Estimates, from a fitted model

Columns: ML-estimated room-temperature thermal conductivity [W/(cm K)]; ML-estimated highest phonon frequency [cm⁻¹]; ML-estimated atomic volume Ω [Å³]; ML-estimated shear modulus G [GPa]
K₃LaSb₂ | 0.0106, 162, 38.2, 12.0
KMo₃O₁₄Tm₂Y | 0.0279, 901, 13.57, 37.6
Gd₃ScO₆ | 0.0446, 632, 14.62, 67
TlCd₅GaTe₈ | 0.0076, 194, 32.9, 13.4
Hf₆CoAs₂ | 0.136, 245, 18.83, 81
Tb₃NbO₇ | 0.0098, 844, 13.38, 78
Hg₀.₄₄Cd₀.₅₆Te | 0.0109, 155, 33.8, 14.5
SI₄ | 0.0085, 350, 39.7, 5.3
Al₀.₀₇In₀.₉₃As | 0.092, 303, 27.5, 29.2
Yb3Co5S12 | 0.0325, 380, 17.51, 40.1
TlBiO2 | 0.0186, 498, 19.65, 15.3
AlSe₂O₅ | 0.0324, 923, 13.38, 27.9
BaAg4Sb2 | 0.0465, 150, 24.3, 16.4
RbAlS₂ | 0.0166, 507, 27.2, 10.9
Al0.1Ga0.9P | 0.282, 421, 20.3, 53
Ag₂ZnGeSe₄ | 0.0059, 273, 24.4, 16.9